Approximate values from a learned model for possibly hypothetical materials:

Task: estimate the ML-DFT (r2SCAN) result for Mg4Ni2B9 (Pbcm).
Answer: magnitude of the spin polarisation P at the Fermi energy 1.9 %